Crystal & Space group & Case & Theory & Formation energy E$_{f}$ [eV] \\
\hline
Ba$_{2}$Mn$_{3}$As$_{2}$O$_{2}$ & I4/mmm, tetragonal & neutral vacant Ba site, under barium-rich conditions & ML-r²SCAN & 4.15 \\
γ-LiIO$_{3}$ & - & neutral vacant O site, under oxygen-rich conditions & ML-HSE06 & 1.87 \\
AuGeAsTe & R3m & neutral Te vacancy, Te-rich & ML-r2SCAN+rVV10 & 0.79 \\
ErSrSe$_{3}$ & R$\bar{3}$, rhombohedral & neutral vacant Se site, under selenium-rich conditions & ML-HSE06+D3 & 0.52 \\
Li$_{2}$ZrSe$_{3}$ & C2/m, monoclinic & neutral vacant Zr site, under zirconium-rich conditions & ML-r²SCAN & 7.20 \\
Pr3AlN & Pm-3m & neutral N vacancy, N-rich & ML-r²SCAN & 3.95 \\
Ba$_{2}$SiP$_{3}$ & Cmce, orthorhombic & neutral vacant Ba site, under barium-rich conditions & ML-r2SCAN+rVV10 & 4.87 \\
LaZr$_{16}$Ti$_{3}$N$_{24}$ & P4/mmm, tetragonal & neutral vacant N site, under nitrogen-rich conditions & ML-r²SCAN & 2.14 \\